Surrogate-model predictions

According to ML-HSE06 hybrid DFT, the Ag-O pair (Ag_Si–O_i) in diamond cubic elemental silicon (Fd-3m, No. 227) has a binding energy of the complex (Ag_Si⁺ + O_i⁰ -> (Ag_Si-O_i)⁺, positive = bound) of 0.64 eV.
At the ML-estimated HSE06 hybrid DFT level, the As-Ge pair (As_Al–Ge_Al) in wurtzite aluminium nitride (P63mc, No. 186) shows a binding energy of the complex (As_Al⁰ + Ge_Al⁻ -> (As_Al-Ge_Al)⁻, positive = bound) of 0.93 eV.
According to ML-predicted HSE06 hybrid DFT, the Cu-Cu pair (Cu_i–Cu_i) in α-aluminium oxide (remark: shallow levels aren't counted) has a (4+/3+) level relative to the valence band maximum of 2.1 eV.
At the ML-estimated HSE06 hybrid DFT level, the Sc-Ta pair (Sc_Hf–Ta_Hf) in monoclinic hafnium dioxide (P21/c, No. 14) shows a binding energy of the complex (Fermi level in the middle of the gap, positive = bound) of 0.29 eV.
At the ML-estimated HSE06 hybrid DFT level, the W-Fe pair (W_Zn–Fe_i) in zinc-blende ZnTe shows a binding energy of the complex (W_Zn⁻ + Fe_i⁰ -> (W_Zn-Fe_i)⁻, positive = bound) of 0.34 eV.
At the ML-predicted HSE06 hybrid DFT level, the Be-Ga pair (Be_Zr–Ga_Hf) in hafnium zirconate (Pc, No. 7) (an ordered alloy) (remark: shallow levels aren't counted) shows a (−/3−) level's depth below the conduction band minimum of 3.87 eV.
According to surrogate HSE06 hybrid DFT, the Fe-Ge pair (Fe_Ga–Ge_Ga) in CuAu-type GaInAs2 (an ordered alloy) has a binding energy of the complex (neutral defects, positive = bound) of 0.56 eV.
According to estimated HSE06 hybrid DFT, the Re-Mn pair (Re_Mo–Mn_i) in molybdenite (molybdenum(IV) sulfide) (P63/mmc, No. 194) (remark: shallow levels aren't counted) has a (2+/+) level relative to the valence band maximum of 0.67 eV.
At the surrogate HSE06 hybrid DFT level, the La-vacancy pair (La_Ce–Vac_Ce) in cubic cerium(IV) oxide (remark: shallow levels aren't counted) shows a (−/3−) level relative to the valence band maximum of 1.53 eV.
According to ML-predicted HSE06 hybrid DFT, Cl on N's site next to Hf on B's site in h-BN (P63/mmc) has a binding energy of the complex (neutral defects, positive = bound) of 2.27 eV.
According to ML-HSE06 hybrid DFT, Sb on Ga's site next to Sn on Ga's site in InGaZnO4 (P2/m) (an ordered alloy) (remark: shallow levels aren't counted) has a (3+/2+) level relative to the valence band maximum of 2.89 eV.
According to surrogate HSE06 hybrid DFT, Sn on Ge's site next to interstitial Be in diamond-cubic Ge (Fd-3m) (remark: shallow levels aren't counted) has a (2+/0) level's depth below the conduction band minimum of 0.42 eV.
At the ML-HSE06 hybrid DFT level, the vacancy-F pair (Vac_C–F_i) in carbon (Fd-3m, No. 227) shows a binding energy of the complex (Vac_C⁻ + F_i⁻ -> (Vac_C-F_i)²⁻, positive = bound) of 2.84 eV.
According to ML-HSE06 hybrid DFT, the Co-Ni pair (Co_i–Ni_i) in 3C-carborundum has a binding energy of the complex (Fermi level at the conduction band minimum, positive = bound) of 0.35 eV.
At the surrogate HSE06 hybrid DFT level, the Ge-C pair (Ge_Zr–C_i) in monoclinic zirconium oxide shows a binding energy of the complex (Ge_Zr⁰ + C_i⁰ -> (Ge_Zr-C_i)⁰, positive = bound) of 1.56 eV.
At the surrogate HSE06 hybrid DFT level, the La-S pair (La_Ga–S_N) in wurtzite gallium mononitride shows a binding energy of the complex (Fermi level in the middle of the gap, positive = bound) of -0.11 eV.